Surrogate-model predictions for real and hypothetical materials (not calculations)

La3In2Pt in Cm by ML-r²SCAN -> E_f -0.8 eV atom⁻¹
GaSb/In0.25Al0.125Ga0.625As0.125Sb0.875 on GaSb(001) by ML-HSE06+SOC (remark: this method failed a lab check) -> conduction band offset ΔE_c (positive if lower in GaSb) -0.1 eV
RbCaBiBr6 in P-31c by ML-HSE06 -> predicted band gap 4.6 eV
amorphous tantalum silicon lanthanum oxynitride (Si/(Ta+Si+La) = 0.36, La/(Ta+Si+La) = 0.2, N/(N+O) = 0.39) by an ML model of a learned potential -> dens. 6.1 g/cm3
LiNbF6 in R-3 by ML-HSE06 -> high-frequency relative permittivity 2.1
Li4C4Ga in R-3m by ML-r²SCAN -> intrinsic resistivity at 300 K 16 uOhm cm
(213)-oriented PaIr2Sn surface in I4/mmm by ML-r²SCAN -> specific surface energy 1.1 J/m²
ordered Hf5.5Ti10.5C13N3 in Fm-3m by ML-r²SCAN -> ω_p 3.3 eV
KSrP2 in C2/m by ML-r²SCAN -> shear modulus G 19 GPa
ScIn3 on In2AsP(001) by ML-r²SCAN with HSE06 band edges (remark: this method failed a lab check) -> electron Schottky barrier -0.4 eV
Sc8ZnIn3Ga4 in Immm by ML-r²SCAN -> predicted band gap 0.0 eV
Ni2Zr3S6 in R3 by ML-r²SCAN+rVV10, without spin-orbit coupling, averaged at 300 K, over all directions -> avg. m_h* 0.7 m_0